Estimates for ideal, clean interfaces

LaGaO3(010) with a Ca(001) overlayer by ML-r2SCAN+rVV10 (remark: this method failed a lab check: a work of adhesion's change between two substrates) -> interfacial cleavage energy 3.36 J/m2
AgCd2GaS4(100) [Pmn21] on a Nd2O2S(0001) [P-3m1] substrate by ML-r2SCAN+rVV10 -> work of separation (WoS) 0.65 J/m2
Pm-3m AuZn(110) on Pnma PdSi(101) by ML-r2SCAN+rVV10 -> work of separation (WoS) 2.33 J/m2
AuZn(110) [Pm-3m] on an ErAs(100) [Fm-3m] substrate by ML-r2SCAN+rVV10 -> work of separation (WoS) 1.42 J/m2